Estimated by a model fitted to DFT

Within ML-estimated DFT-HSE06, the (Fe$_{\mathrm{i}}$ + Si$_{\mathrm{i}}$) complex in elemental silicon (remark: shallow levels aren't counted) is found to have an acceptor level (0/−1) below E$_{c}$ of 0.04 eV. The (Ba$_{\mathrm{Zn}}$ + Be$_{\mathrm{Ga}}$) complex in indium gallium zinc oxide (P2/m, #10) (modeled as an ordered alloy) was studied in ML-estimated DFT-HSE06 (remark: shallow levels aren't counted), where its double donor level (+2/+1) above E$_{v}$ equals 0.13 eV. Fe migration by the interstitial mechanism in YOF (R-3m) (rhombohedral, charge +2) was studied in ML-predicted DFT-r2SCAN, where its migration barrier equals 2.24 eV. The (Mn$_{\mathrm{Mg}}$ + Co$_{\mathrm{i}}$) complex in magnesium monoxide was studied in surrogate DFT-HSE06, where its pair binding energy (E$_{F}$ = E$_{v}$ + E$_{g}$/2, positive means attraction) equals 0.43 eV. The (Ag$_{\mathrm{Hf}}$ + Fe$_{\mathrm{i}}$) complex in monoclinic hafnium(IV) oxide was studied in ML-predicted DFT-HSE06 (remark: shallow levels aren't counted), where its triple donor level (+3/+2) above E$_{v}$ equals 0.42 eV. The (Se$_{\mathrm{O}}$ + O$_{\mathrm{i}}$) complex in hexagonal lanthanum sesquioxide was studied in ML-estimated DFT-HSE06 (remark: shallow levels aren't counted), where its transition level (+6/+4) above E$_{v}$ equals 0.41 eV. Within ML-DFT-HSE06, the (Cd$_{\mathrm{Cu}}$ + Sc$_{\mathrm{Cu}}$) complex in cuprite (red copper oxide) (remark: shallow levels aren't counted) is found to have a triple donor level (+3/+2) above E$_{v}$ of 0.49 eV. Sn on Ga's site next to interstitial Na in zinc-blende GaAs (F-43m) was studied in ML-estimated DFT-HSE06 (remark: shallow levels aren't counted), where its transition level (+2/0) above E$_{v}$ equals 1.21 eV. Migration of the Hf$_{\mathrm{Si}}$–v$_{\mathrm{Si}}$ pair in 4H-carborundum (P6$_{3}$mc, #186) (-1 charge state) was studied in ML-estimated DFT-r2SCAN, where its migration barrier equals 3.86 eV. Within ML-predicted DFT-HSE06, the (Cl$_{\mathrm{O}}$ + Sn$_{\mathrm{Al}}$) complex in α-aluminum(III) oxide (R$\bar{3}$c, #167) (remark: shallow levels aren't counted) is found to have a transition level (0/−2) above E$_{v}$ of 7.75 eV. The (Be$_{\mathrm{i}}$ + H$_{\mathrm{i}}$) complex in rutile tin(IV) oxide (P4$_{2}$/mnm, #136) was studied in ML-DFT-HSE06 (remark: shallow levels aren't counted), where its transition level (+3/+1) above E$_{v}$ equals 2.66 eV. Within ML-DFT-HSE06, the (P$_{\mathrm{N}}$ + K$_{\mathrm{i}}$) complex in β-trisilicon tetranitride (remark: shallow levels aren't counted) is found to have a transition level (+1/−1) above E$_{v}$ of 4.43 eV.